All values below are estimates from a machine-learned model of what the named method would give, not calculations or measurements. Some random noise has been added.

The binding energy of the complex for neutral defects (positive means attraction) obtained with estimated HSE06 for Cr on Si's site next to interstitial Mn in diamond cubic Si (Fd-3m) is about 2.6 eV.
If you need the vacancy-dopant cluster binding energy (amount by which the neutral cluster lies below all its isolated neutral parts) for a single SbZn2V defect in diamond cubic Si (Fd-3m), estimated HSE06 gives 5.4 eV.
Here the binding energy (positive if they attract) (between neutral defects) for Ba on Ge's site next to interstitial Al in diamond-cubic Ge (Fd-3m) is given by estimated HSE06 as 3.0 eV.
Note on a defect pair of a silicon vacancy and a carbon interstitial defect (V_{Si}–C_{i}) in zinc blende SiGe (alloy with ordered site occupancy): binding energy (positive if they attract) (between neutral defects) with estimated HSE06 is 2.9 eV.
Going by estimated r2SCAN, the relaxed separation work (lower of the values for leaving the impurity on the film or on the substrate) for the interface between Co(0001) and N-terminated δ-MoN-structured MoN(11-20) containing Cl at 0.62 monolayer coverage (remark: not checked against measurements) should be about 0.74 J/m2.
With exchange and correlation described by estimated HSE06, the stepwise interstitial binding energy for the defect in diamond-cubic Ge (Fd-3m) made by adding Cl at an interstitial site to the vacancy-centred Se2V cluster (remark: all defects neutral) is 3.02 eV.
